Approximate values from a learned model (not first-principles results)

[ML-DFT (r2SCAN)] beryllium platinum oxide BePt₂O₃ (C2/m, monoclinic): predicted band gap = 0.00 eV